Learned estimates of DFT results for real and hypothetical materials (not first-principles results)

Q: What does ML-DFT-r2SCAN give for the (105) face of tetragonal BaFeSb2 (barium iron antimonide) (space group I4/mmm)?
A: The surface energy γ is 0.6 J/m2.

Q: What does ML-DFT-r2SCAN give for cubic Cu8Ni13B6Sb2 (space group Fm-3m)?
A: The formation energy is -0.1 eV per atom.

Q: What does ML-DFT-HSE06 give for monoclinic Cs28K7RbCu7SnSb15 (space group P2_1)?
A: The predicted E_gap is 1.2 eV.

Task: estimate the ML-DFT-r2SCAN result for tantalum aluminum oxide glass (Ta0.53Al0.47O2.03) (remark: a learned potential made the glass).
Answer: static relative permittivity 13

Task: estimate the ML-r2SCAN+U+rVV10 result for hexagonal KVCl3 (potassium vanadium chloride) (space group P6_3/mmc) (remark: without LO-TO splitting).
Answer: highest optical phonon frequency at Γ 329 cm⁻¹

Task: estimate the ML-DFT-HSE06 result for the (001) face of monoclinic Ba2Cu2Te3 (barium copper telluride) (space group C2/m) (from the bulk band edges).
Answer: IP 4.2 eV

Q: What does ML-r2SCAN+rVV10 give for the (001) surface of GeO2 (space group P21/c)?
A: The surface energy γ is 1.6 J/m2.

Q: What does ML-DFT-r2SCAN give for FeCo15Ag16Ge16 (space group P-42m)?
A: The elastic shear modulus is 37 GPa.

Q: What does ML-DFT-r2SCAN give for the (110) surface of Ti3SnO7 (space group P-1)?
A: The IP is 5.9 eV.

Task: estimate the ML-r2SCAN+rVV10 result for bilayer SnSe3 (remark: this method failed a lab check).
Answer: interfacial work of separation 0.30 J/m2

Q: What does ML-r2SCAN+rVV10 give for the GdTaO4(001) (P2/c)/CrSb(0001) (P6_3/mmc) interface, fit 2 (remark: this method failed a lab check)?
A: The separation work is 1.6 J/m2.

Q: What does ML-DFT-r2SCAN give for the a-SiO2–crystalline RuW interface (remark: a learned potential made the glass; this method failed a lab check)?
A: The gate electrode EWF is 4.4 eV.

Task: estimate the ML model of a dielectric-dependent hybrid with spin–orbit coupling result for SrTiO3/SrZrxTi1−xO3 (x = 0.75), coherently strained to (001)-oriented SrTiO3 (remark: this method failed a lab check).
Answer: valence band offset ΔEv (positive if lower in SrZr0.75Ti0.25O3) 0.6 eV

Q: What does ML-DFT-r2SCAN give for the (110) face of cubic Nb2MnSi (niobium manganese silicide) (space group Fm-3m)?
A: The DFT-r2SCAN HCOO adsorption energy is -3.1 eV.

Task: estimate the ML-r2SCAN+rVV10 result for the Ag4SiO4(101) (P4_2/n)/CsPbCl3(110) (Pm-3m) interface (remark: this method failed a lab check).
Answer: separation work 0.8 J/m2

Q: What does ML-r2SCAN+D3 give for Ge-Te-Se glass (42 at.% Te and 7 at.% Se, balance Ge) (remark: a learned potential made the glass)?
A: The predicted gap without tail states is 1.0 eV.